Surrogate-model predictions

With estimated r²SCAN+rVV10, we obtain for a film of potassium(110) on ζ-Fe2N-structured ditungsten carbide (111) (remark: this method has passed no lab check, and failed one on pairs that react) an interface separation energy of 1.08 J/m².
With estimated r²SCAN+rVV10, we obtain for a film of strontium(111) on orthorhombic perovskite-structured calcium titanate (001) (remark: this method failed a lab check: a work of adhesion's change between two substrates) an interface separation energy of 1.04 J/m².
With estimated r²SCAN+rVV10, we obtain for Pm-3m Sc3InN(110) on P-3m1 MgI2(0001) (remark: this method failed a lab check: work of separation) a work of separation per unit area of 0.5 J/m².
With estimated r²SCAN+rVV10, we obtain for a film of magnesium indium sulfide (100) (Fd-3m) on cesium hexachloroplumbate(IV) (100) (Fm-3m) a work of separation per unit area of 0.24 J/m².